# Predictions of a model fitted to DFT for materials that may not exist (not calculations)

ML-r²SCAN gives Y₂Ca₃Sr₃B₂P₂ in C2/m an estimated E_g of 0.00 eV.